Machine-learning estimates, not calculations

Task: estimate the ML-predicted HSE result for the Si_Hf–Mnᵢ complex in ferroelectric orthorhombic HfO₂.
Answer: complex binding energy (neutral pair from neutral constituents, energy cost of separating the pair) 1.2 eV